Output of a DFT surrogate for known or invented materials (not calculations)

[ML-r²SCAN+rVV10 with HSE06 band edges] Zn₄As₃PS₂ (P3̄1m), native S interstitial, at the allowed chemical potentials that minimize its formation energy (remark: further charges may be stable): midgap formation energy = 1.5 eV
[ML-HSE06] copper molybdenum telluride (CuMo₃Te₆) (P3m1): estimated band-gap energy = 0.1 eV
[ML-DD-r²SCANH with spin-orbit coupling] Sr₂LaSbO₆ (Fm3̄m): estimated band-gap energy = 6.6 eV
[ML-r²SCAN+rVV10 with HSE06 band edges] film of tetragonal Cu₂ZnSiTe₄(001) on cuprite Cu₂O(110): valence band lineup (film measured from the substrate) = 0.3 eV
[an ML model of the study of adsorption in HSE06+D4 (starting from r²SCAN+rVV10's structures)] K₄Be₃Zn₉Te₁₂S₂ (C2/m), (1 0 1̄)-oriented surface: E_ads of CO (HSE06+D4) = -0.5 eV
[ML-r²SCAN+rVV10 with HSE06 band edges] Ga(010) on LiGaO2(010) (β-NaFeO2 structure): electron barrier height = 1.4 eV
[ML-r²SCAN+rVV10] potassium indium iodide (KInI₄) (I4mm), neutral In vacancy defect, under indium-rich conditions: defect formation energy = 3.4 eV
[ML-r²SCAN] intermetallic Pt₂TaIn (P4/mmm): ΔH_f = -0.6 eV atom⁻¹
[ML-r²SCAN+U] palladium lithium oxide (Pd₃LiO₆) (P1̄): ΔH_f = -0.8 eV atom⁻¹
[ML-r²SCAN] Sr₆Sc₄Al₁₅Si₂Pt₁₁ (Pmma): estimated band-gap energy = 0.0 eV
[ML-r²SCAN+rVV10] C₆H₂₀N₂O₈P₂ (P2₁/c): hole effective mass = 14 m_0
[ML-r²SCAN] amorphous Sn72W18Mg10 oxide (remark: a learned potential made the glass): zero-frequency dielectric constant = 14
[ML-r²SCAN+rVV10] chromium niobium telluride (CrNb₂Te₄) (C2/m), (1 0 0)-oriented surface: surface energy γ = 0.7 J/m²
[ML-r²SCAN+rVV10 with HSE06 band edges] film of tetragonal CdGeAs₂(101) on cubic CaTe(100): valence band lineup (film measured from the substrate) = 0.4 eV
[ML-r²SCAN+rVV10 with HSE06 band edges] film of cubic RbF(100) on tetragonal Ga₂AsP(100) [zincblende (110)]: valence band lineup (film measured from the substrate) = -3.8 eV
[ML-r²SCAN+U+rVV10] Fr₃Mn₂CoBr₃Cl₆ (P2/m): hole effective mass = 4 m_0
[ML-RPBE] InCo₁₂Sb₁₀Se₁₃ (P2/c), (1 2 1)-oriented surface: DFT-RPBE CO adsorption energy = -1.5 eV
[ML-r²SCAN] Li₃Be₂Si₃B₅C₂O₂₀ (P1̄): CBM effective mass = 12 m_0
[ML-r²SCAN+rVV10] Zn5In4P2S8 (I222): estimated band-gap energy = 1.6 eV
[ML-r²SCAN] intermetallic CaAl₉Zn₄Ag₇ (P2₁/m): ΔH_f = -0.1 eV atom⁻¹
[ML-r²SCAN+rVV10] R-3m Sb(0001) on C2/m Zn2V2O7(021) (remark: this method failed a lab check): interfacial work of separation = 0.3 J/m²
[ML-r²SCAN] ordered Ac₈C₇I₃.₅Cl₀.₅N (Imm2): K_0 = 47 GPa
[ML-r²SCAN+rVV10 with HSE06 band edges] monoclinic Sr₂Ru₃O₁₀(110) contact on rhombohedral Sb₂TeSe₂(0001) (remark: this method failed a lab check): electron barrier height = 0.3 eV
[ML-HSE06 + SOC] Hg₀.₆₂₅Zn₀.₃₁₂₅Mg₀.₀₆₂₅Te/CdTe interface grown on CdTe(001) (remark: this method failed a lab check): conduction band lineup (second layer measured from the first layer) = 0.6 eV